Estimates for ideal, clean interfaces

Hf(0001) on V2C(111) (ζ-Fe2N structure) was studied in surrogate r2SCAN+rVV10 (remark: this method has passed no lab check, and failed one on pairs that react), where its interfacial work of separation equals 4.23 J/m².